Surrogate-model predictions

Q: What does ML-r²SCAN+rVV10 give for Pnnm NiSb2(010) on F-43m ScPtSb(100) (remark: this method failed a lab check: work of separation)?
A: The work per unit area to separate the interface into two free surfaces is 1.35 J/m^2.

Task: estimate the ML-r²SCAN+rVV10 result for Zn (0001) bonded to LaGaO3 (120) (remark: this method failed a lab check: a work of adhesion's change between two substrates).
Answer: reversible work per unit area to separate the interface into two free surfaces 0.75 J/m^2

Q: What does ML-r²SCAN+rVV10 give for In (101) bonded to NbSi2 (11−21) (remark: this method has passed no lab check, and failed one on pairs that react)?
A: The reversible work per unit area to separate the interface into two free surfaces is 1.88 J/m^2.

Q: What does ML-r²SCAN+rVV10 give for MgF2 (100) with a RuAl (100) overlayer (remark: this method failed a lab check: work of separation)?
A: The work per unit area to separate the interface into two free surfaces is 0.88 J/m^2.

Task: estimate the ML-r²SCAN+rVV10 result for P63/mmc AlTi4N3(0001) on Cmcm Pd3Te2(010).
Answer: work per unit area to separate the interface into two free surfaces 3.74 J/m^2

Q: What does ML-r²SCAN+rVV10 give for P (010) with an Ag (110) overlayer (remark: this method failed a lab check: work of separation)?
A: The work per unit area to separate the interface into two free surfaces is 1.02 J/m^2.

Task: estimate the ML-r²SCAN+rVV10 result for FeCo (110) with a Zr3AlN (010) overlayer.
Answer: work per unit area to separate the interface into two free surfaces 4.22 J/m^2

Q: What does ML-r²SCAN+rVV10 give for P42/mnm RuO2(100) on Fm-3m LaSe(100)?
A: The work per unit area to separate the interface into two free surfaces is 3.15 J/m^2.

Task: estimate the ML-r²SCAN+rVV10 result for tetragonal HfO2 (001) with a Ta2Ni (110) overlayer (remark: this method failed a lab check: work of separation).
Answer: work per unit area to separate the interface into two free surfaces 2.97 J/m^2

Q: What does ML-r²SCAN+rVV10 give for VTc (100) with a NbP (103) overlayer?
A: The work per unit area to separate the interface into two free surfaces is 4.18 J/m^2.

Task: estimate the ML-r²SCAN+rVV10 result for CaMoO4 (101) with a RbAlF4 (100) overlayer.
Answer: work per unit area to separate the interface into two free surfaces 0.81 J/m^2

Q: What does ML-r²SCAN+rVV10 give for SiO2 (001) [P4_12_12] with a ZrSi (010) overlayer (remark: this method failed a lab check: work of separation)?
A: The work per unit area to separate the interface into two free surfaces is 1.44 J/m^2.

Task: estimate the ML-r²SCAN+rVV10 result for cubic TaN (100) with a VRh3 (110) overlayer.
Answer: work per unit area to separate the interface into two free surfaces 3.46 J/m^2

Q: What does ML-r²SCAN+rVV10 give for ZnTiO3 (0001) with a DyH2 (110) overlayer (remark: this method failed a lab check: work of separation)?
A: The work per unit area to separate the interface into two free surfaces is 1.76 J/m^2.

Q: What does ML-r²SCAN+rVV10 give for RbI (100) with a ScAl3 (100) overlayer (remark: this method failed a lab check: work of separation)?
A: The work per unit area to separate the interface into two free surfaces is 0.29 J/m^2.

Task: estimate the ML-r²SCAN+rVV10 result for Pm-3m MgAg(100) on Fd-3m ScNi2(100).
Answer: work per unit area to separate the interface into two free surfaces 3.14 J/m^2